Machine-learning estimates for materials that may not exist (not first-principles results):

Q: What does ML-r2SCAN+rVV10 give for an AgInS<sub>2</sub>(110) slab [I-42d]?
A: The E<sub>vac</sub> − E<sub>VBM</sub> is 6.1 eV.

Q: What does ML-r²SCAN give for ZrAgHfAl [Pmmm]?
A: The plasma frequency ω<sub>p</sub> is 4.3 eV.

Task: estimate the ML-r2SCAN with HSE06's shift result for amorphous Nb-Ge-Sb (37 at.% Ge and 12 at.% Sb, balance Nb) (remark: a learned potential made the glass; this method failed a lab check).
Answer: predicted band gap energy by the Tauc method 2.3 eV

Task: estimate the ML-HSE result for ErPdAs [F-43m].
Answer: electronic contribution to the dielectric constant 15

Task: estimate the ML-GGA-PBEsol result for the (001) surface of Y2HfAlN [P4/mmm].
Answer: surface energy σ 1.5 J m-2

Q: What does ML-r²SCAN give for Ca<sub>3</sub>Ga<sub>2</sub>Ge<sub>3</sub>O<sub>12</sub> [C2]?
A: The elastic shear modulus is 61 GPa.

Task: estimate the ML-r2SCAN on a learned potential's paths result for vacancy-mediated nitrogen self-diffusion in HfZr<sub>5</sub>N<sub>3</sub> [Cmmm] (path: the easiest).
Answer: activation barrier for hopping 2.8 eV

Q: What does ML-r²SCAN give for Ho<sub>2</sub>Mg<sub>3</sub>Tl<sub>2</sub>Mo<sub>3</sub> [P2<sub>1</sub>/m] (remark: 4f levels left out)?
A: The predicted E<sub>gap</sub> is 0.0 eV.

Task: estimate the ML-HSE06 + SOC result for the GaAsSb (Sb fraction 0.6875)/In<sub>0.625</sub>Al<sub>0.0625</sub>Ga<sub>0.3125</sub>As heterojunction (substrate: InP(110)) (remark: this method failed a lab check).
Answer: valence-band offset (GaAs<sub>0.3125</sub>Sb<sub>0.6875</sub> minus In<sub>0.625</sub>Al<sub>0.0625</sub>Ga<sub>0.3125</sub>As) 0.6 eV

Task: estimate the ML-r2SCAN+rVV10 with HSE06 band edges result for cubic Si(110) with a C54 RuAl<sub>2</sub>(101) overlayer, lattice match 2.
Answer: valence-band offset (RuAl<sub>2</sub> minus Si) 0.7 eV

Q: What does ML-r2SCAN+rVV10 with HSE06 band edges give for 1L-MoSSe (Se side down) on a Fe(110) electrode (remark: this method failed a lab check)?
A: The Φ<sub>Bn</sub> is 0.9 eV.

Task: estimate the ML-r2SCAN with HSE06 band edges result for a bismuth monovacancy (V<sub>Bi</sub>) in Hf<sub>3</sub>Al<sub>6</sub>In<sub>3</sub>NiBi<sub>3</sub>S<sub>24</sub> [Pm] (under the most favorable growth conditions for the defect) (remark: further charges may be stable).
Answer: defect formation enthalpy with the Fermi energy at midgap 0.8 eV

Q: What does ML-r2SCAN+rVV10 give for KCuAu<sub>2</sub>S<sub>2</sub> [P-42m]?
A: The predicted E<sub>gap</sub> is 1.2 eV.

Q: What does ML-r2SCAN+D3 give for amorphous Se-As-Ga (32 at.% As and 10 at.% Ga, balance Se) (remark: a learned potential made the glass)?
A: The predicted band gap E<sub>g</sub> excluding band-tail states is 1.6 eV.

Q: What does an ML model of the study of adsorption in HSE06+D4 (starting from r2SCAN+rVV10's structures) give for a Na<sub>6</sub>GaP<sub>3</sub>(110) slab [P-1]?
A: The adsorption energy ΔE_H calculated with HSE06+D4 is 0.3 eV.

Task: estimate the ML-r2SCAN with HSE06's shift result for amorphous Ge19Si31P50 (remark: a learned potential made the glass; this method failed a lab check).
Answer: predicted band gap energy by the Tauc method 1.4 eV

Task: estimate the ML-r²SCAN result for K<sub>2</sub>MgHfSe<sub>3</sub>S [Cm].
Answer: predicted E<sub>gap</sub> 1.6 eV

Q: What does ML-r²SCAN give for Sc<sub>5</sub>SeS<sub>5</sub> [C2/m]?
A: The elastic shear modulus is 57 GPa.

Q: What does ML-r2SCAN+rVV10 give for TaN(10-10) [P-62m] on top of cuprite Cu<sub>2</sub>O(111) (remark: this method failed a lab check)?
A: The W<sub>sep</sub> is 3.4 J m-2.

Q: What does ML-r²SCAN give for amorphous lutetium aluminum hafnium oxide (Lu<sub>0.56</sub>Al<sub>0.34</sub>Hf<sub>0.1</sub>O<sub>1.55</sub>) (remark: a learned potential made the glass)?
A: The static dielectric constant ε<sub>0</sub> is 13.

Q: What does ML-r2SCAN+rVV10 give for La13Ag2 [P-1]?
A: The elastic shear modulus is 13 GPa.

Task: estimate the ML-r2SCAN+rVV10 with HSE06 band edges result for Ag(001)/LiCl(110).
Answer: Φ<sub>Bn</sub> 3.7 eV

Task: estimate the ML-r²SCAN result for Ba<sub>2</sub>SiGeS<sub>2</sub>O<sub>4</sub> [P1].
Answer: predicted E<sub>gap</sub> 3.7 eV

Task: estimate the ML-r2SCAN with HSE06's shift result for amorphous gallium lutetium germanium oxide (Ga<sub>0.66</sub>Lu<sub>0.17</sub>Ge<sub>0.17</sub>O<sub>1.585</sub>) (remark: a learned potential made the glass; this method failed a lab check).
Answer: predicted band gap energy by the Tauc method 3.8 eV

Task: estimate the ML-HSE result for amorphous Ga61Ta29La10 oxide (remark: a learned potential made the glass).
Answer: predicted E<sub>g</sub> (with band tails) 4.8 eV

Task: estimate the ML-r²SCAN result for a Ta<sub>5</sub>V<sub>3</sub>Sn<sub>2</sub>W<sub>5</sub>(01-12) slab [R32].
Answer: surface energy σ 2.7 J m-2

Q: What does ML-r2SCAN+U give for a HgThV<sub>2</sub>O<sub>8</sub>(107) slab [I-4m2] (from the bulk band edges)?
A: The E<sub>vac</sub> − E<sub>VBM</sub> is 7.6 eV.

Task: estimate the ML-r2SCAN+rVV10 result for amorphous Y64Zn36 oxide (remark: a learned potential made the glass).
Answer: E<sub>form</sub> -3.1 eV per atom

Task: estimate the ML-HSE result for Tl<sub>2</sub>AgPSe<sub>2</sub>S<sub>2</sub> [Cm].
Answer: predicted E<sub>gap</sub> 1.6 eV

Task: estimate the ML-r²SCAN result for an YCu<sub>2</sub>Mg<sub>3</sub>(30-31) slab [P6/mmm].
Answer: surface energy σ 1.1 J m-2

Task: estimate the ML-r²SCAN result for Zn<sub>8</sub>Al<sub>2</sub>Sb [Imm2].
Answer: plasma frequency ω<sub>p</sub> 6.7 eV

Q: What does ML-r²SCAN give for CaPd<sub>4</sub>As<sub>2</sub> [P4<sub>2</sub>/mnm]?
A: The intrinsic resistivity at 300 K is 40 micro-ohm cm.